LiAgMnCl4 (Imma) by ML-r2SCAN+U shifted to the HSE06 gap => birefringence value (Δn) at λ = 589 nm 0.0223